| Crystal | Space group | Case | Method | Remark | Result |
|---|---|---|---|---|---|
| a-B0.244C0.209N0.547:H (14 at.% H, mass density 2.396 g cm⁻³) | - | - | ML-r2SCAN+rVV10 | a learned potential made the glass | formation energy -0.6 eV/atom |
| Ru3Nb4O14 | P42/mnm | (103) surface | ML-r²SCAN | - | surface energy 1.5 J/m² |
| Sn2InZn2Y3N8 | P-1 | - | ML-r2SCAN+rVV10 | - | bulk modulus 155 GPa |
| In(001)/NdGa2(10-11), fit 4 | - | - | ML-r2SCAN+rVV10 | this method failed a lab check | work of separation 1.5 J/m² |
| OsSb2(110)/Cu2HgSiTe4(001) | - | - | ML-r2SCAN+rVV10 | this method failed a lab check | work of separation 0.7 J/m² |
| Fe(110) on an YAlO3(100) (orthorhombic perovskite structure) substrate | - | - | ML-r2SCAN+rVV10 with HSE06 band edges | - | electron barrier 3.0 eV |
| amorphous selenium-sulfur (50 at.% Se and 50 at.% S) | - | - | ML-r2SCAN+D3 | a learned potential made the glass | predicted gap without tail states 1.9 eV |
| RaO2 | I4/mmm | (001) slab, from the bulk band edges | ML-HSE06 | - | ionization energy 5.2 eV |